- NaLiNd<sub>2</sub>Se<sub>4</sub>O<sub>16</sub> (C2/c), Se_Nd + Nd_Se antisite pair, charge: 0: ML-r2SCAN energy to exchange two nearby atoms 4.2 eV
- BiGaTeO<sub>6</sub> (P312), manganese-on-gallium substitution (Mn<sub>Ga</sub>), under the most favorable growth conditions for the defect: ML-r2SCAN with HSE06 band edges (remark: further charges may be stable) formation energy with Fermi level in mid gap -0.1 eV